Provenance: each value below was estimated by a machine-learned model emulating the named method, and none was calculated or measured. Some random noise has been added.

We report the surrogate HSE06 neutral-pair binding energy for an added Al atom on top of the layer and one Bi atom in place of a host Se atom side by side in monolayer WSe2 as 1.4 eV.
The short answer is that the surrogate HSE06 pair stabilization energy (energy saved by combining two neutral defects into a neutral complex) for the first-neighbour pair formed by Mn occupying one Ti site and Ta on the Ti sublattice in anatase TiO2 is 2.6 eV.
Note on the interface between Ag(001) and PdCoO2(01-12) (delafossite structure) containing F at a coverage of 2/3 ML (remark: not checked against measurements): interfacial work of separation with surrogate r2SCAN is 0.99 J/m2.
For the TaN/Ge(111) interface with one F atom in an interstitial position (remark: an idealized interface), we find the surrogate r2SCAN bulk-to-interface segregation energy to be about -0.4 eV.
The value we adopt for the surrogate r2SCAN+rVV10 relaxed separation energy per unit area of Ti-ended aluminium diboride-type TiB2(0001) coated with CuAu(101), with 1.2e15 C atoms per square centimetre at the boundary (remark: this method has passed no lab check, and failed one on pairs that react) is 2.2 J/m2.
The predicted bulk-to-interface segregation energy for the Sn_Si substitutional defect located at the SiGe(001)/amorphous La0.6Sc0.4O1.5 boundary (remark: an idealized interface; a learned potential made the glass), using surrogate r2SCAN, is -0.4 eV.
The value we adopt for the surrogate HSE06 pair binding energy (energy of the isolated neutral defects minus that of the neutral pair) of the Ag-on-La substitution in the first coordination shell of N on the O sublattice in La2O3 is 0.17 eV.
Our surrogate HSE06 estimate of the binding energy (energy released when two neutral defects form a neutral pair) for the H interstitial with the F_Ge substitutional defect as its nearest neighbour in SiGe, ordered as zinc blende (the real alloy is random) is 2.3 eV.
Applied to the Ni(111)/Ti-ended 312 MAX-type Ti3AlC2(0001) interface after the addition of Cl at 1/2 monolayer coverage (remark: this method has passed no lab check, and failed one on pairs that react), surrogate r2SCAN+rVV10 gives the interfacial work of separation as 0.4 J/m2.
In this work, the pair binding energy for LaAlO3 (R-3c) containing the Au_La substitutional defect and substitutional Nb on the La site as nearest neighbours (remark: all defects neutral) at the surrogate HSE06 level is about 4.2 eV.
